Estimated by a model fitted to DFT

ML-estimated HSE06 run on polar orthorhombic HfO2, substitutional lithium on the hafnium sublattice paired with tungsten on the hafnium site (remark: shallow levels aren't counted) finished: -2/-3 level relative to the VBM = 4.12 eV